- Sn5Se6 in C2/m: ML-r2SCAN meta-GGA bulk modulus B0 41.4 GPa
- Sc2Pt on diamond(110): ML-r2SCAN with HSE06 band edges (remark: this method failed a lab check) n-type Schottky barrier 4.33 eV
- MgBe3Te4 in P-43m: ML-r2SCAN meta-GGA hole effective mass mh* 0.56 m₀
- Fe (110) contact to SnO monolayer: ML-r2SCAN+rVV10 work of separation without relaxation 1.72 J m⁻²